Estimated by a model fitted to DFT

compound, space group, system, functional, remark, result
bixbyite In2O3, -, Nb on In's site next to Re on In's site, ML-HSE06, -, energy gain upon Nb_In(+2) + Re_In(+1) → Nb_In–Re_In(+3) -0.51 eV
GaAs, F-43m, "Ta atom at an interstitial site carrying total charge +2, zinc-blende", surrogate r2SCAN, -, migration barrier 1.84 eV
SiC, -, "interstitial Ru atoms in the +1 charge state, 4H", ML-estimated r2SCAN, -, migration energy 2.17 eV
h-BN, P63/mmc, nearest-neighbour pair of Sn substituting for B and one Fe atom in an interstitial position, ML-estimated HSE06, -, binding energy (positive if they attract) (Sn_B(+1) + Fe_i(0) → Sn_B–Fe_i(+1)) 1.42 eV
α-quartz SiO2, -, extra H atom between lattice sites directly beside a single Cr interstitial, surrogate HSE06, -, binding energy (positive if they attract) (Cr_i(+1) + H_i(+1) → Cr_i–H_i(+2)) -0.96 eV
wurtzite ZnO, -, Hf on Zn's site next to N on O's site, ML-predicted HSE06, shallow levels aren't counted, +2/+1 level relative to the VBM 0.09 eV
HfO2, Pca21, nearest-neighbour configuration of Mo occupying one Hf site and C occupying one Hf site, ML-predicted HSE06, shallow levels aren't counted, transition level above valence band (+4/+3) 0.38 eV
2H-MoS2, P63/mmc, tantalum atom occupying a molybdenum site paired with a nitrogen interstitial, estimated HSE06, -, binding energy evaluated at the valence band's top 0.78 eV
ZrSiO4, I41/amd, complex of Ca replacing a Si atom and a vacancy on the Zr site, ML-HSE06, -, binding energy of the complex formed via Ca_Si(0) + v_Zr(-1) → Ca_Si–v_Zr(-1) 3.1 eV
monoclinic ZrO2, P21/c, Ba on Zr's site next to Ge on Zr's site, ML-estimated HSE06, -, association energy for Ba_Zr(-2) + Ge_Zr(0) → Ba_Zr–Ge_Zr(-2) 0.92 eV
wurtzite AlN, -, one C atom in place of a host Al atom adjacent to Ca substituting for Al, ML-predicted HSE06, -, "complex binding energy, C_Al(+1) + Ca_Al(0) → C_Al–Ca_Al(+1) 1.2 eV"
Ga2O3, C2/m, "W migration by the vacancy mechanism, β-phase, on Ga's site, paired with a vacancy of Ga, charge -2", ML-r2SCAN, -, long-range migration barrier 2.76 eV
rutile SnO2, P42/mnm, complex of a Zr_Sn substitution and a Cu atom at an interstitial site, ML-HSE06, -, binding energy (attraction positive) for Zr_Sn(0) + Cu_i(+1) → Zr_Sn–Cu_i(+1) 0.31 eV
diamond cubic Si, Fd-3m, Fe_i defect and P on the Si sublattice on neighbouring sites, estimated HSE06, -, binding energy (Fermi level at the valence band's top) -0.47 eV
zinc-blende InP, -, lithium interstitial beside an indium vacancy, ML-predicted HSE06, -, binding energy of the -2 complex 1.69 eV
diamond (C), -, first-neighbour pair formed by Ga at a site normally held by C and N substituting for C, ML-estimated HSE06, -, neutral-state association energy 5.57 eV
ZnS, F-43m, "interstitial Co [+3], zinc-blende", ML-predicted r2SCAN, -, long-range migration barrier 1.03 eV
alpha-Al2O3, R-3c, nearest-neighbor pair of a Re atom occupying an Al site and substitutional Fe on the Al sublattice, ML-estimated HSE06, shallow levels aren't counted, ε(-1/-2) above the valence band maximum 6.83 eV
HfZrO4, Pc, "complex of interstitial F and a Mn atom at an interstitial site, an ordered alloy", ML-estimated HSE06, -, energy gain upon F_i(-1) + Mn_i(0) → F_i–Mn_i(-1) 0.26 eV
2H-WSe2, P63/mmc, N on the Se site next to Ni at a W site, surrogate HSE06, shallow levels aren't counted, -1/-2 ionization level above the VBM 1.06 eV
rhombohedral LaAlO3, -, Li on Al's site next to Re on Al's site, surrogate HSE06, shallow levels aren't counted, thermodynamic 0/-1 level above the valence band 3.34 eV
litharge-type SnO, -, single Ta atom replacing Sn paired with an extra C atom between lattice sites at nearest-neighbour distance, surrogate HSE06, -, binding energy of the pair in charge state +3 -0.26 eV
rhombohedral YOF, -, +2 state of Fe in interstitial configuration, ML-predicted HSE06, -, rate-limiting migration barrier 2.19 eV
Sc2O3, -, "W on interstitial sites in the +6 charge state, bixbyite", ML-estimated r2SCAN, -, migration enthalpy 2.33 eV
bixbyite Y2O3, -, substitutional Te on the O sublattice paired with a Te_O substitution, ML-estimated HSE06, shallow levels aren't counted, position of the -1/-2 level above the VBM 5.34 eV
CuAu-I ordered InGaAs2, P-4m2, "Hf_In substitution paired with Sc at an In site, an ordered alloy", ML-HSE06, -, pair binding energy for a Fermi level at the conduction band's bottom 0 eV
α-GaN, -, F interstitial as a nearest neighbour of an interstitial Mn atom, ML-predicted HSE06, -, binding energy of the +2 complex 1.65 eV
diamond-cubic Ge, Fd-3m, complex of aluminum in place of one germanium atom and tellurium replacing a germanium atom, estimated HSE06, -, E_B (neutral) 1.59 eV
"SiGe, ordered as zinc blende (the real alloy is random)", -, Bi on Ge's site next to P on Ge's site, ML-HSE06, -, charge-conserving binding energy for Bi_Ge(+1) + P_Ge(+1) + 2 e⁻ → Bi_Ge–P_Ge(0) 0.19 eV
InGaZnO4, P2/m, "La at a site normally held by In as a nearest neighbour of one Ta atom in place of a host Ga atom, an ordered alloy", ML-estimated HSE06, -, stabilization energy of the pair in La_In(0) + Ta_Ga(+2) → La_In–Ta_Ga(+2) 0.15 eV